Estimated by a model fitted to DFT

Calculations on tetragonal Sr4P2O(001) grown on scheelite-type SrZnF4(001) with surrogate r2SCAN+rVV10 yield a work of separation per unit area of 0.9 J/m². Calculations on cubic LuMg(110) grown on fcc Ag(111) with surrogate r2SCAN+rVV10 yield a work of separation per unit area of 2.4 J/m². Calculations on the Nb2C(01−12)–Pd(001) interface with surrogate r2SCAN+rVV10 (remark: this method has passed no lab check, and failed one on pairs that react) yield an interface separation energy of 4.2 J/m². Calculations on Fm-3m TiN(100) on R-3m KPrS2(0001) with surrogate r2SCAN+rVV10 (remark: this method failed a lab check: work of separation) yield a work of separation per unit area of 0.3 J/m². Calculations on P-421m BaS3(100) on Pm-3m KZnF3(100) with surrogate r2SCAN+rVV10 yield a work of separation per unit area of 0.8 J/m². With surrogate r2SCAN+rVV10, we obtain for cubic Laves phase PrPt2(110) grown on D03 LaMg3(110) a work of separation per unit area of 2.9 J/m². Calculations on tetragonal V3B2(110) grown on bcc Cr(110) with surrogate r2SCAN+rVV10 yield a work of separation per unit area of 6.5 J/m². Calculations on aragonite-type LaBO3(011) grown on monoclinic SrGa4O7(100) with surrogate r2SCAN+rVV10 yield a work of separation per unit area of 1.8 J/m². With surrogate r2SCAN+rVV10, we obtain for P4/mmm MnPt(101) on Pm-3m NbIr3(111) a work of separation per unit area of 4.8 J/m². With surrogate r2SCAN+rVV10, we obtain for hexagonal PtSb(10-10) grown on hexagonal LaSeF(10-14) (remark: this method failed a lab check: work of separation) a work of separation per unit area of 0.6 J/m². With surrogate r2SCAN+rVV10, we obtain for the TiC(110)–Pt3Sn(111) interface (remark: this method has passed no lab check, and failed one on pairs that react) an interface separation energy of 3.8 J/m². Calculations on Pm-3m Cu3Au(100) on Fm-3m NaCl(100) with surrogate r2SCAN+rVV10 (remark: this method failed a lab check: work of separation) yield a work of separation per unit area of 0.5 J/m². With surrogate r2SCAN+rVV10, we obtain for hexagonal LaCu2(0001) grown on bcc Li(111) a work of separation per unit area of 2 J/m². With surrogate r2SCAN+rVV10, we obtain for Im-3m K(110) on P63/mmc Ti2AlN(0001) a work of separation per unit area of 1 J/m². With surrogate r2SCAN+rVV10, we obtain for rhombohedral KLaO2(0001) grown on orthorhombic SrZnO2(001) a work of separation per unit area of 0.3 J/m². Calculations on NaCl-type ThGe(100) grown on bcc Na(100) with surrogate r2SCAN+rVV10 yield a work of separation per unit area of 0.8 J/m². Calculations on the diamond-structured C(110)–Pt(001) interface with surrogate r2SCAN+rVV10 (remark: this method failed its lab check) yield an interface separation energy of 4.4 J/m². With surrogate r2SCAN+rVV10, we obtain for fcc Co(100) grown on β-Mo2N(001) a work of separation per unit area of 3.5 J/m². With surrogate r2SCAN+rVV10, we obtain for fcc Cu(100) grown on marcasite-type NiSb2(101) a work of separation per unit area of 2 J/m². With surrogate r2SCAN+rVV10, we obtain for tetragonal CoPt(101) grown on bcc Na(110) a work of separation per unit area of 1.7 J/m². Calculations on R-3 Mo3Te4(10-11) on Pm-3m Sr3SnO(100) with surrogate r2SCAN+rVV10 yield a work of separation per unit area of 1.7 J/m². With surrogate r2SCAN+rVV10, we obtain for α-Ge3N4(10-10) grown on β-PbF2(110) a work of separation per unit area of 1.3 J/m². Calculations on orthorhombic SrSn(010) grown on zinc-blende ZnTe(111)B with surrogate r2SCAN+rVV10 (remark: this method failed a lab check: work of separation) yield a work of separation per unit area of 0.9 J/m². With surrogate r2SCAN+rVV10, we obtain for cubic LaSn3(100) grown on orthorhombic CrB(111) a work of separation per unit area of 2.4 J/m². Calculations on P-3m1 Hf2N2S(0001) on 6H SiC(0001)B with surrogate r2SCAN+rVV10 yield a work of separation per unit area of 1.9 J/m². With surrogate r2SCAN+rVV10, we obtain for A-type Nd2O3(0001) grown on scheelite CaWO4(112) a work of separation per unit area of 1.2 J/m². With surrogate r2SCAN+rVV10, we obtain for bcc Na(110) grown on marcasite-type NiSb2(110) a work of separation per unit area of 1.3 J/m². Calculations on tetragonal YSi2(001) grown on tetragonal InGaP2(100) [zincblende (110)] with surrogate r2SCAN+rVV10 (remark: this method failed a lab check: work of separation) yield a work of separation per unit area of 1 J/m². With surrogate r2SCAN+rVV10, we obtain for cubic GaAs(110) grown on cubic KZnF3(100) a work of separation per unit area of 0.6 J/m². With surrogate r2SCAN+rVV10, we obtain for tetragonal Bi2OS2(001) grown on hexagonal WS2(0001) a work of separation per unit area of 0.4 J/m². With surrogate r2SCAN+rVV10, we obtain for cubic K2O(110) grown on fluorite CaF2(110) a work of separation per unit area of 0.9 J/m². Calculations on hexagonal Ti2InN(0001) grown on cubic NiMnSb(110) with surrogate r2SCAN+rVV10 yield a work of separation per unit area of 3.7 J/m².